ML-r2SCAN+rVV10 with HSE06 band edges gives cubic Mg2Sn(110) covered by tetragonal Sr2TiO4(110) a valence offset (film less substrate) of -3.68 eV. ML-r2SCAN+rVV10 with HSE06 band edges gives P-4m2 CdZnTe2(100) [zincblende (110)] on Pnma K2SO4(100) a valence offset (film less substrate) of 2.44 eV. ML-r2SCAN+rVV10 with HSE06 band edges predicts that I4/mcm Ba3SiO5(112) on I4/mmm Sr4As2O(001) has a valence offset (film less substrate) of -2.12 eV. ML-r2SCAN+rVV10 with HSE06 band edges predicts that rhombohedral InF3(10-14) covered by tetragonal Ba4As2O(001), fit 2 has a valence offset (film less substrate) of 6.07 eV.